Estimated by a model fitted to DFT

surrogate r2SCAN+rVV10 gives P6/mmm ZrB2(0001) on Fd-3m YPt2(111) a separation work of 4.95 J/m².
surrogate r2SCAN+rVV10 gives tetragonal AgInS2(110) with a rhombohedral Sb2TeSe2(0001) overlayer a separation work of 0.27 J/m².
surrogate r2SCAN+rVV10 gives orthorhombic La3TaO7(100) with a B2 TbMg(100) overlayer (remark: this method failed a lab check: work of separation) a separation work of 1.63 J/m².
surrogate r2SCAN+rVV10 predicts that hexagonal AlB2(10-12) with a cubic TaIr3(100) overlayer has a separation work of 5.13 J/m².